ScAl8BPd3Rh3 (P4/mmm) by ML-r2SCAN meta-GGA → transverse sound velocity 3.30 km s⁻¹
Y₇Tc₁₂Pt₄O (Pm) by ML-r2SCAN meta-GGA → transverse sound velocity 2.36 km s⁻¹
NiSO2 (Pm) by ML-r2SCAN+U → transverse sound velocity 2.73 km s⁻¹
Zr2AgZn2 (P4/mbm) by ML-r2SCAN meta-GGA → transverse sound velocity 2.64 km s⁻¹
Ta₃V(AsO₄)₆ (P1) by ML-r2SCAN+U → transverse sound velocity 2.80 km s⁻¹
Y₂Pt₂Pd (Cm) by ML-r2SCAN meta-GGA → transverse sound velocity 1.80 km s⁻¹
Al₄CuSi₃Ru₄ (P4/nmm) by ML-r2SCAN meta-GGA → transverse sound velocity 4.14 km s⁻¹
Ba₂SeS (Pmmn) by ML-r2SCAN+rVV10 → transverse sound velocity 2.29 km s⁻¹
BaMg₂PtLa (I4mm) by ML-r2SCAN meta-GGA → transverse sound velocity 1.74 km s⁻¹
SrY₂BSO₄ (Pnma) by ML-r2SCAN+rVV10 → transverse sound velocity 3.47 km s⁻¹
Ni₂Mo₃PdSe₈ (Fm3̄m) by ML-r2SCAN+rVV10 → transverse sound velocity 2.08 km s⁻¹
Zr₁₅N₁₆ (P1̄) by ML-r2SCAN meta-GGA → transverse sound velocity 4.80 km s⁻¹
CaPtZn (Pnma) by ML-r2SCAN meta-GGA → transverse sound velocity 1.88 km s⁻¹
Ni₂ZrGa (P4/mmm) by ML-r2SCAN meta-GGA → transverse sound velocity 2.05 km s⁻¹
HfMnNi₂P₄ (Pmm2) by ML-r2SCAN meta-GGA → transverse sound velocity 3.45 km s⁻¹
YbVB₂ (Amm2) by ML-r2SCAN meta-GGA → transverse sound velocity 3.51 km s⁻¹
Sr₂Ga₂Sn₃ (C2/m) by ML-r2SCAN meta-GGA → transverse sound velocity 2.05 km s⁻¹
RhIrSn₄Sb₂ (P6̄m2) by ML-r2SCAN meta-GGA → transverse sound velocity 2.02 km s⁻¹
LiZr16Cr7Rh8 (P63/mmc) by ML-r2SCAN meta-GGA → transverse sound velocity 2.58 km s⁻¹
AgCuPSe₄ (I4̄) by ML-r2SCAN meta-GGA → transverse sound velocity 1.29 km s⁻¹
AgAuZn (Cm) by ML-r2SCAN meta-GGA → transverse sound velocity 1.41 km s⁻¹
Ba₂Hg(PO₄)₂ (C2/m) by ML-r2SCAN meta-GGA → transverse sound velocity 2.05 km s⁻¹
Ge₅TeSe₄ (C2/m) by ML-r2SCAN+rVV10 → transverse sound velocity 2.81 km s⁻¹
Sc₂W₃O₁₂ (C2/c) by ML-r2SCAN meta-GGA → transverse sound velocity 2.63 km s⁻¹